Estimated by a model fitted to DFT

{"formula": "Fm-3m SrF2(111) on F-43m ZnSe(111)B", "xc": "ML-estimated r2SCAN+rVV10", "work of separation (WoS) [J m⁻²]": 0.54}
{"formula": "P-62m Pd2Si(10-10) on P21/m Ir4Si5(100)", "xc": "ML-estimated r2SCAN+rVV10", "work of separation (WoS) [J m⁻²]": 3.53}